Estimates for ideal, clean interfaces

Crystal, Functional, Remark, Work of separation [J/m²]
WC(101̄1)/Na₂S(110), estimated r2SCAN+rVV10, this method failed a lab check: work of separation, 1.1
YCu₅(0001)/Se(101̄0), estimated r2SCAN+rVV10, this method failed a lab check: work of separation, 2.9
Mg(0001)/Ca-terminated CaTiO₃(010), estimated r2SCAN+rVV10, this method failed a lab check: a work of adhesion's change between two substrates, 0.7
Pbcn W2C(101) on P-3m1 NiTe2(0001), estimated r2SCAN+rVV10, -, 2.5
PdCoO₂(011̄2)/tetragonal BaTiO₃(110), estimated r2SCAN+rVV10, this method failed a lab check: work of separation, 1
Sr₃P₄(110)/BaGeO₃(001), estimated r2SCAN+rVV10, -, 0.8
IrO₂(101)/BaNbO₃(110), estimated r2SCAN+rVV10, -, 2.4
ErMg(100)/LiC(011), estimated r2SCAN+rVV10, this method failed a lab check: work of separation, 1.3
P6/mmm YCo5(11-21) on P63/mmc Hf(0001), estimated r2SCAN+rVV10, -, 4.5
Fm-3m HfC(100) on Pm-3m TbZn(110), estimated r2SCAN+rVV10, -, 2.2
P4mm BaTiO3(100) on F-43m SiGe(110), estimated r2SCAN+rVV10, -, 1.1
P63/mmc V2AlC(0001) on Fm-3m Co2FeAl(110), estimated r2SCAN+rVV10, -, 5.3
cubic TaN(100)/SnF₃(100), estimated r2SCAN+rVV10, this method failed a lab check: work of separation, 0.9
P63/mmc Be(0001) on P63/mmc AlTi4N3(0001), estimated r2SCAN+rVV10, -, 4.6
RuO₂(101)/CaCd₂P₂(0001), estimated r2SCAN+rVV10, this method failed a lab check: work of separation, 0.8
Fm-3m Cu(111) on I4/mmm Pr2O2Te(101), estimated r2SCAN+rVV10, this method failed a lab check: work of separation, 0.9
VH₂(110)/InAs(110), estimated r2SCAN+rVV10, this method failed a lab check: work of separation, 1.3
VN(100)/BiSe₂(100), estimated r2SCAN+rVV10, this method failed a lab check: work of separation, 1
Ti₂O(101̄0)/LaZn₅(101̄0), estimated r2SCAN+rVV10, -, 3.3
cubic ZrO₂(110)/OsP₂(001), estimated r2SCAN+rVV10, -, 1.5
Fm-3m ThN(111) on F-43m CdTe(111)A, estimated r2SCAN+rVV10, this method failed a lab check: work of separation, 1.6
PtGe(001)/LaSe(100), estimated r2SCAN+rVV10, -, 1.7
InGaAs₂(100) [zincblende (110)]/monoclinic Ga₂O₃(100), estimated r2SCAN+rVV10, -, 0.4
HgPo(100)/BaH₂(011), estimated r2SCAN+rVV10, this method failed a lab check: work of separation, 0.7
Y₅Ge₃(0001)/Ag(111), estimated r2SCAN+rVV10, -, 1.8
Pnma PdGe(011) on C2/m AlNbO4(20-1), estimated r2SCAN+rVV10, this method failed a lab check: work of separation, 0.5
I4/mcm W2B(101) on I4/mmm In(101), estimated r2SCAN+rVV10, -, 2.8
P-3m1 NiTe2(0001) on F-43m ZnS(111)A, estimated r2SCAN+rVV10, this method failed a lab check: work of separation, 0.4
LaMg₃(100)/Na₃AgO₂(001), estimated r2SCAN+rVV10, this method failed a lab check: work of separation, 1.5
CsPbF₃(100)/Ca₃SnO(100), estimated r2SCAN+rVV10, -, 0.8
P4/nmm BaHfN2(001) on P-43m Cu3NbSe4(100), estimated r2SCAN+rVV10, -, 1.3
Pm-3n Nb3Au(100) on P4/mmm FePt(001), estimated r2SCAN+rVV10, -, 5.1